At the ML-r2SCAN shifted to the HSE06 gap level, MgZrO3 (space group Pnma) shows an index of refraction along c at a wavelength of 589 nm of 2.02.
At the ML-DFT-r2SCAN level, ZrCoSi (space group Pnma) shows a vibrational Helmholtz energy A_vib at 298 K of 9 meV/atom.
At the ML-r2SCAN+rVV10 level, Zn2In4Sn3GeTe4S12 (space group C2/c) shows a rate of change of the band gap with pressure of 1 meV/GPa.
According to ML-r2SCAN+rVV10, Ca4Sb2C (space group I4/mmm) has an elastic stiffness C11 of 100 GPa.
At the ML-r2SCAN+rVV10 level, Sr24Al7SiPt16 (space group I4/mmm) shows a DOS(E_F) of 0.358 per eV per atom.
According to ML-r2SCAN+U, Y2NiB4O10 (space group C2/m) has a mean-field critical temperature of 7.3 K.
At the ML-r2SCAN+rVV10 level, Co(SO4)2 (space group C2/m) shows an E_ZPE of 97 meV/atom.
According to ML-r2SCAN+rVV10 shifted to the HSE06 gap, TlRbNa2S2 (space group P3m1) has a real part of the refractive index at 589 nm with the electric field perpendicular to c of 2.40.
According to ML-r2SCAN+U, RaMnV2S8 (space group C2/c) has a Young's modulus of elasticity of 38.8 GPa.
According to ML-DFT-r2SCAN, Pd4AuIn5 (space group P4/mmm) has a plasma frequency along the direction where it is lowest of 6.85 eV.
According to ML-r2SCAN+rVV10, Ag2BaIrCl8 (space group P2/m) has a degree of spin polarisation at the Fermi energy of -74 %.
According to ML-DFT-r2SCAN, La2Pd6Al3 (space group P-62m) has an imaginary dielectric function ε_2 (interband only) at 3 eV of 12.0.